Estimates for ideal, clean interfaces

Within surrogate r2SCAN+rVV10, CsO(010) [Immm] covered by In(101) [I4/mmm] (remark: this method failed a lab check: work of separation) is found to have an ideal work of separation (W_sep) of 0.5 J/m2.
W(111) [Im-3m] covered by Pd(100) [Fm-3m] was studied in surrogate r2SCAN+rVV10, where its ideal work of separation (W_sep) equals 4.9 J/m2.
Li3NbO4(110) [I-43m] covered by LaH2(110) [Fm-3m] was studied in surrogate r2SCAN+rVV10 (remark: this method failed a lab check: work of separation), where its ideal work of separation (W_sep) equals 1.1 J/m2.
Within surrogate r2SCAN+rVV10, CuBS2(101) [I-42d] covered by MoO2(100) [P42/mnm] (remark: this method failed a lab check: work of separation) is found to have an ideal work of separation (W_sep) of 0.8 J/m2.
Pb2ZrTiO6(100) [I4mm] [perovskite (110)] covered by Cr(110) [Im-3m] was studied in surrogate r2SCAN+rVV10 (remark: this method failed a lab check: work of separation), where its ideal work of separation (W_sep) equals 2.5 J/m2.
Within surrogate r2SCAN+rVV10, NiMnSb(100) [F-43m] covered by TiC(100) [Fm-3m] is found to have an ideal work of separation (W_sep) of 3 J/m2.
HfO2(100) [P42/nmc] covered by CaNb2O6(010) [Pbcn] was studied in surrogate r2SCAN+rVV10, where its ideal work of separation (W_sep) equals 1.9 J/m2.
Within surrogate r2SCAN+rVV10, Cu2WS4(001) [I-42m] covered by Cs2PtC2(10-10) [P-3m1] is found to have an ideal work of separation (W_sep) of 0.4 J/m2.
the Pt(001)/PbF2(110) interface was studied in surrogate r2SCAN+rVV10 (remark: this method failed a lab check: a work of adhesion's change between two substrates), where its separation work equals 0.7 J/m2.
Within surrogate r2SCAN+rVV10, RuO2(101) [P42/mnm] covered by IrSi(010) [Pnma] is found to have an ideal work of separation (W_sep) of 2.9 J/m2.
ZrNi3(10-10) [P63/mmc] covered by TaRu(111) [P4/mmm] was studied in surrogate r2SCAN+rVV10, where its ideal work of separation (W_sep) equals 4.6 J/m2.
RuP2(010) [Pnnm] covered by Ru4Si3(001) [Pnma] was studied in surrogate r2SCAN+rVV10 (remark: this method failed a lab check: work of separation), where its ideal work of separation (W_sep) equals 3.5 J/m2.
Zn3Mo2O9(001) [P21/m] covered by Ag(111) [Fm-3m] was studied in surrogate r2SCAN+rVV10 (remark: this method failed a lab check: work of separation), where its ideal work of separation (W_sep) equals 0.7 J/m2.
P63/mmc Re(10-10) on P6/mmm YSi2(10-11) was studied in surrogate r2SCAN+rVV10, where its ideal work of separation (W_sep) equals 3.6 J/m2.
NbP(101) [I41md] covered by SrGa4(112) [I4/mmm] was studied in surrogate r2SCAN+rVV10, where its ideal work of separation (W_sep) equals 2 J/m2.
Within surrogate r2SCAN+rVV10, Cu3NbSe4(100) [P-43m] covered by Ar(100) [Fm-3m] is found to have an ideal work of separation (W_sep) of 0.2 J/m2.
Within surrogate r2SCAN+rVV10, LaCu2(10-11) [P6/mmm] covered by Ti2GaN(10-10) [P63/mmc] is found to have an ideal work of separation (W_sep) of 1.5 J/m2.
Nb3Te(110) [Pm-3n] covered by NbPd3(001) [I4/mmm] was studied in surrogate r2SCAN+rVV10, where its ideal work of separation (W_sep) equals 4.7 J/m2.
Within surrogate r2SCAN+rVV10, Pnnm NiSb2(101) on P4/mbm Mo3B2(100) is found to have an ideal work of separation (W_sep) of 3.1 J/m2.
Ge(110) [Fd-3m] covered by CaIn2P2(10-10) [P63/mmc] was studied in surrogate r2SCAN+rVV10, where its ideal work of separation (W_sep) equals 1 J/m2.
ScPt(111) [Pm-3m] covered by MgB2(0001) [P6/mmm] was studied in surrogate r2SCAN+rVV10, where its ideal work of separation (W_sep) equals 4.1 J/m2.
Within surrogate r2SCAN+rVV10, CaO(100) [Fm-3m] covered by BN(110) [F-43m] is found to have an ideal work of separation (W_sep) of 0.6 J/m2.
P-6m2 LiPd(10-11) on P4/mbm Ta3B2(110) was studied in surrogate r2SCAN+rVV10, where its ideal work of separation (W_sep) equals 3.4 J/m2.
Ca(001) on Ta2B(101) (CuAl2 structure) was studied in surrogate r2SCAN+rVV10 (remark: this method has passed no lab check, and failed one on pairs that react), where its separation work equals 2.4 J/m2.